Note: every value here is a machine-learned estimate of the named method's result; none was calculated or measured. Some random noise has been added.

With the surrogate HSE functional, the E$_{bind}$ (energy released on pairing) for neutral pair from neutral constituents for the (Sb$_{Ga}$–S$_{As}$) defect complex in CuAu-type As$_2$GaIn (ordered arrangement of the alloy atoms) works out to 1.1 eV.
Within surrogate r2SCAN+rVV10, the interfacial work of separation (both surfaces relaxed, impurity retained by the one that binds it more strongly) for Pb(001)/TiO2-ended SrTiO3(001) (cubic perovskite type) with 5.8 oxygen atoms per square nanometre between film and substrate (remark: this method failed a lab check: a work of adhesion's change between two substrates) comes to 0.92 J m-2.
If you need the relaxed work of separation (cost per unit area of detaching the film, with the impurity on the more favourable face) for an overlayer of NiAl(110) on VSi2(11-21) (C40 type) with nitrogen at 11.4 atoms per nm² at the buried interface (remark: this method has passed no lab check, and failed one on pairs that react), surrogate r2SCAN+rVV10 gives about 1.2 J m-2.
As for Na on Ga's site next to Pd on Ga's site in zinc-blende GaAs (F-43m), the binding energy (positive if they attract) (between neutral defects) with surrogate HSE comes out at about 0.6 eV.
This section concerns the (Ru<sub>i</sub> + La<sub>Ge</sub>) complex in zinc-blende Si<sub>0.5</sub>Ge<sub>0.5</sub> (alloy in an ordered configuration), whose binding energy (positive if they attract) (between neutral defects) in surrogate HSE is about 2.5 eV.
If you need the interfacial segregation energy (energy at the preferred interface site, taking the semiconductor interior as zero) for ruthenium at an interstitial site sitting between the AuGa film and the SiGe(110) surface (remark: an idealized interface), surrogate r²SCAN gives -1.61 eV.
System: a complex of Na at an interstitial site and S replacing O in A-La₂O₃; functional: surrogate HSE; pairing energy (positive if bound) for neutral pair from neutral constituents: 0.34 eV.
As for Bi on F's site next to Y on Ca's site in CaF2 (Fm-3m), the binding energy (> 0 is attractive) for neutral defects with surrogate HSE comes out at 3.4 eV.
Result for the Cu interstitial adjacent to the F interstitial in diamond-cubic Ge (Fd-3m, #227), surrogate HSE level, binding energy Eb (positive = bound) for neutral defects: 0.6 eV.
The complex binding energy for neutral defects (> 0 is attractive) obtained with surrogate HSE for H on Si's site next to Mn on Si's site in zinc-blende SiGe (F-43m, an ordered alloy) is about 0.7 eV.
We consider Hf incorporated on the Zr sublattice complexed with Ge incorporated on the Zr sublattice in monoclinic zirconium(IV) oxide, for which the surrogate HSE pairing energy (neutral defects, energy released on pairing) is about 0.34 eV.
For the Mg/Si(100) heterointerface hosting phosphorus on the Si sublattice (remark: an idealized interface), surrogate r²SCAN gives the best-site segregation energy as about -1.2 eV.
Result for a B-on-Zn substitution next to a W interstitial in monoclinic InGaZnO4 (#10, an ordered alloy), surrogate HSE level, binding energy (positive if they attract) (between neutral defects): 1.0 eV.
The surrogate r²SCAN number for the bulk-to-interface segregation energy of silver at an interstitial site at the boundary between Si(100) and a film of Sc (remark: an idealized interface) is about -2.6 eV.
